Estimates, from a fitted model

# ML-estimated average atomic volume [Å³ per atom]; ML-estimated Young's modulus [GPa]; ML-estimated formation enthalpy [eV atom⁻¹]; ML-estimated Debye temperature Θ_D [K]
Sn3Gd4Cs6S15 30.3 35.4 -1.57 184
WPt4 14.97 289 -0.22 276
CaI2O8 [Pbca] 14.36 68 -0.86 309
FeTeC3H10N2 10.40 24.5 -0.14 283
AuBrS 26.0 20.7 -0.11 121
EuAsH2O4 11.79 81 -1.96 343
Cu5CdSb 14.68 98 -0.03 253
Pb4LiBrO4 20.9 35.3 -1.31 159
Lu2HoBrO4 16.09 123 -3.64 308
Be2BHN2 8.98 134 -0.96 742
Ni2HF3 10.15 74 -1.55 372
C4I6FO6Tb 25.8 18.4 -1.18 151
Na5MnHO4 [Pnma] 13.47 55 -1.62 385
V2DyH9N10 10.33 38.9 -0.39 349
PtZnTlLuS4 21.8 68 -1.11 216
Cs2H6SeSO10 14.33 20.1 -1.38 214